Ca1 Sn1 Sr1 (No. 62), europium-for-calcium substitution (Eu_Ca) by ML-DD-RSH-CAM (remark: further charges may be stable) → transition level above valence band (+1/0) 0.08 eV
Pb1 Sc2 Se4 (No. 12), bromine-for-selenium substitution (Br_Se) by ML-hybrid DFT (HSE06) (remark: further charges may be stable) → transition level above valence band (+1/0) 1.36 eV
Al7 As8 Sc1 (No. 216), aluminum interstitial (Alᵢ) by ML-hybrid DFT (HSE06) (remark: further charges may be stable) → transition level above valence band (+1/0) 2.05 eV
MgTiO3 (R3c), interstitial O by ML-r2SCAN with HSE06 band edges (remark: further charges may be stable) → transition level above valence band (+1/0) 1.46 eV